A fitted model's guesses for real and hypothetical materials.

Calculations on In9Au4Ca11 (space group #65) with ML-DFT (r2SCAN) yield a total density of states (TDOS) at EF of 0.43 per eV per atom.

Calculations on Co8FeGa6Y2 (space group #65) with ML-DFT (r2SCAN) yield a total density of states (TDOS) at EF of 0.44 per eV per atom.

With ML-DFT (r2SCAN), we obtain for SnGaGd (space group #62) a total density of states (TDOS) at EF of 0.21 per eV per atom.

Calculations on CdV3N (space group #221) with ML-DFT (r2SCAN) yield a total density of states (TDOS) at EF of 0.50 per eV per atom.